Estimates, from a fitted model

ML-estimated melting temperature T_m [kelvin]
Cs9Yb3TlBr19 | 937
Nb0.3808Hf0.5712B2 | 3444
IF | 352
LaO1.568Se0.4 | 1987
AuAlCl4 (No. 112) | 435
RhAl3 | 1599
DyCd | 1447
NaBeH3 (No. 62) | 659
Ba3AlSiH9Br2O | 873
LiGePb3ClO9 | 959
LaV2 | 1309
Rb2PtF4 (P4/mmm) | 907
Zr0.93Se1.98Te0.02 | 1642
Hf11In10 | 1846
IrB2 (No. 191) | 1745
GeSn2 | 658
MnPd5As | 1359
AsB0.98In0.02 (No. 216) | 1937
SrZn (No. 221) | 900
MnNaAlTe4 | 870
MnCuSi | 1241
LiGaH4 | 341
Eu2Ni | 877
TmMg2 | 1163